Estimated by a model fitted to DFT

Task: estimate the estimated r2SCAN+rVV10 result for P42/nmc HfO2(100) on Pnnm FeP2(010).
Answer: work of separation 1.57 J/m^2

Q: What does estimated r2SCAN+rVV10 give for the tetragonal Zr5Te4 (110)/hexagonal Nb2AlC (0001) interface?
A: The work of separation is 2.36 J/m^2.

Task: estimate the estimated r2SCAN+rVV10 result for P6322 Ni3N(10-11) on P6/mmm TaB2(10-11).
Answer: work of separation 4.61 J/m^2

Task: estimate the estimated r2SCAN+rVV10 result for the cubic LaAlO3 (100)/orthorhombic CoAsS (010) interface.
Answer: work of separation 1.2 J/m^2